ML estimates for possibly hypothetical materials.

Calculations on MnTaO4 (P21/c, no. 14) with ML-r²SCAN yield an estimated hydrostatic deformation potential of the gap (dE_g/dlnV) of 3.81 eV.